Machine-learning estimates, not calculations

| formula | space group | system | method | remark | (-1/-2) level measured from the valence band maximum [eV] |
|---|---|---|---|---|---|
| rutile GeO2 | P42/mnm | one C atom in place of a host Ge atom and a single Ge vacancy side by side | surrogate HSE06 | shallow levels aren't counted | 1.67 |